Learned estimates of DFT results for real and hypothetical materials (not simulated directly)

Calculations on F vacancy in CaF2 (Pbcn) with ML-r2SCAN with HSE06 band edges (remark: further charges may be stable) yield a charge-state transition level (+/0) referenced to the VBM of 7.5 eV.
With ML-DD-RSH-CAM, we obtain for the Nb_Si defect in BeSiAsP (#24) (remark: further charges may be stable) a charge-state transition level (+/0) referenced to the VBM of 0.4 eV.
Calculations on the Hᵢ defect in Sb₂Te₂S (#166) with ML-DD-RSH-CAM (remark: further charges may be stable) yield a charge-state transition level (+/0) referenced to the VBM of 0.4 eV.
Calculations on O vacancy in Sc3CrO6 (Cmc21) with ML-r2SCAN with HSE06 band edges (remark: further charges may be stable) yield a charge-state transition level (+/0) referenced to the VBM of 2.7 eV.
With ML-r2SCAN with HSE06 band edges, we obtain for the Tb_Ba defect in BaZn(PbO₃)₂ (#167) (remark: further charges may be stable; 4f levels left out) a charge-state transition level (+/0) referenced to the VBM of 2.1 eV.
With ML-r2SCAN+rVV10 with HSE06 band edges, we obtain for P vacancy in Ca2MgP2 (Cmc21) (remark: further charges may be stable) a charge-state transition level (+/0) referenced to the VBM of 1.9 eV.
Calculations on the Al_Mg defect in MgO (#225) with ML-hybrid DFT (HSE06) (remark: further charges may be stable) yield a charge-state transition level (+/0) referenced to the VBM of 6.6 eV.
With ML-hybrid DFT (HSE06), we obtain for the F_S defect in Na₃Zn₂Al₃S₈ (#81) (remark: further charges may be stable) a charge-state transition level (+/0) referenced to the VBM of 3.2 eV.